Values estimated by a neural network (not calculations)

Calculations on a rhenium (0001)/indium oxide (01−12) (corundum structure) stack with ML-r²SCAN+rVV10 with HSE06 band edges yield an electron Schottky barrier of -0.33 eV.
Calculations on a sodium (110)/potassium bromide (001) (rock salt type) stack with ML-r²SCAN+rVV10 with HSE06 band edges yield an electron Schottky barrier of 0.97 eV.
Calculations on a cobalt (0001)/silicon nitride (0001) (β-silicon nitride structure) stack with ML-r²SCAN+rVV10 with HSE06 band edges yield an electron Schottky barrier of 3.81 eV.
Calculations on Ir(111) on GaN(11−20) (wurtzite structure) with ML-r²SCAN+rVV10 with HSE06 band edges yield an electron Schottky barrier of 1.53 eV.
With ML-r²SCAN+rVV10 with HSE06 band edges, we obtain for a rhodium (111)/calcium molybdate (001) (scheelite type) stack an electron Schottky barrier of 0.95 eV.
With ML-r²SCAN+rVV10 with HSE06 band edges, we obtain for a nickel (001)/lanthanum scandate (010) (orthorhombic perovskite type) stack an electron Schottky barrier of 3.09 eV.
Calculations on an osmium (0001)/lithium fluoride (001) (rock salt type) stack with ML-r²SCAN+rVV10 with HSE06 band edges yield an electron Schottky barrier of 6.63 eV.
With ML-r²SCAN+rVV10 with HSE06 band edges, we obtain for a bismuth (0001)/zinc fluoride (110) (rutile type) stack an electron Schottky barrier of 0.74 eV.